Estimates, from a fitted model

For each compound: ML-estimated elastic stiffness c_11 [GPa]; ML-estimated incompressibility [GPa]; ML-estimated total thermal conductivity [W/(m K)]; ML-estimated Debye temperature [kelvins]; ML-estimated elastic modulus E [GPa]
Sn0.91Zr0.09 is 90 56 18.3 200 62
MgAg2O2 is 170 113 3.82 280 90
Sc0.946Fe3.934Ge0.4Al7.6 is 260 127 12.9 540 198
IrHgNiRbF9 is 77 40.2 1.07 220 48.5
Cs2DyWCl9 is 26 15.0 0.72 150 20.0
La0.27Fe2.41B0.09O4 is 290 189 5.3 540 186
hexagonal MoSi4 (P63/mmc) is 330 173 23.0 700 337
Cd3Co2Si3O12 (Ia-3d) is 270 176 3.45 530 187
Re0.51Os0.49 is 704 386 67 440 583
Sm9Ga5 is 90 54 2.93 220 72
Ru0.98Rh0.02 is 551 322 99 550 472
FeTaN is 537 300 21.5 480 426
Ti0.942Fe1.902Nb0.0047Mo0.1513 is 270 194 11.3 480 216
tetragonal B2DyInMn2 (I4/mmm) is 240 119 8.0 410 195
cubic TiNbPt0.99Cu0.01 (Im-3m) is 290 208 10.1 300 196
Fe2.925Ca0.077Sr0.0041Mg0.069Al1.9Si3O12 (Ia-3d) is 300 178 4.42 710 232